KAlO2 (P31c), temperature: 300 by ML-r²SCAN => mean lattice thermal conductivity with one isotope of each element at 300 K by the Boltzmann equation in r2SCAN 3.09 W/(m K)